Machine-learned estimates follow: all values approximate what the named method would give, and none is a calculation or measurement. Some random noise has been added.

What does surrogate r2SCAN+rVV10 give for the relaxed interfacial work of separation of the Pt(111)/β-gallia-structured Ga₂O₃(100) boundary decorated with N at 0.38 monolayer coverage (remark: this method failed a lab check: a work of adhesion's change between two substrates)? about 0.4 J m⁻².
The surrogate HSE06 hybrid DFT functional places the capture energy (drop in energy on adding one neutral interstitial to the neutral cluster) for a single ZnV defect in diamond-cubic germanium (Fd-3m) with Zr at an interstitial site attached at 2.99 eV.
The short answer is that the surrogate HSE06 hybrid DFT neutral-pair binding energy for substitutional Mg on the Te site paired with a single Au adatom at nearest-neighbour distance in 1L MoTe₂ is about 2.0 eV.
The surrogate r2SCAN+rVV10 number for the relaxed work of separation (cost per unit area of detaching the film, with the impurity on the more favourable face) of the Ag(111)/MoB(112) junction incorporating N impurities at 1.2e15 cm⁻² (remark: this method has passed no lab check, and failed one on pairs that react) is 1.2 J m⁻².
Going by surrogate HSE06 hybrid DFT, the binding energy (positive if they attract) (between neutral defects) for interstitial Na next to interstitial O in diamond-cubic Ge (Fd-3m) should be 1.1 eV.
With exchange and correlation described by surrogate r2SCAN meta-GGA, the relaxed separation work for an interface holding a sheet density of 7.6e14 Zr atoms per cm² between Ni(001) and baddeleyite-structured HfO₂(001) (remark: not checked against measurements) is about 2.8 J m⁻².
Here the binding energy Eb (neutral pair from neutral constituents, energy cost of separating the pair) for a Se_O-Au_i pair in HfO2 (Pca21) is given by surrogate HSE06 hybrid DFT as 0.7 eV.
The surrogate r2SCAN meta-GGA number for the dopant segregation energy of the Ru₂Si/Ge(111) heterointerface hosting a substitutional Bi atom (remark: an idealized interface) is -1.3 eV.
Question: For the Ag(001)/Al-terminated Ti₂AlN(0001) interface after the addition of Cl at a coverage of 0.18 ML (remark: this method has passed no lab check, and failed one on pairs that react), what is the relaxed film-substrate work of separation in surrogate r2SCAN+rVV10? Answer: 1.6 J m⁻².
What does surrogate r2SCAN meta-GGA give for the segregation energy per atom (most stable interface position minus a position inside the semiconductor) of substitutional P in the interfacial region of Ag₃Sb (relaxed from COD 1510041)/Si(111) (remark: an idealized interface)? -1.4 eV.
The surrogate HSE06 hybrid DFT binding energy of the complex for neutral pair from neutral constituents (> 0 is attractive) for N on O's site next to interstitial Co in anatase TiO2 (I41/amd) is 3.24 eV.
What does surrogate r2SCAN meta-GGA give for the segregation energy (best interface site versus semiconductor bulk, negative values favour pile-up) of one S atom in an interstitial position at the boundary between Si(111) and a film of TaNi₂ (remark: an idealized interface)? -1.4 eV.
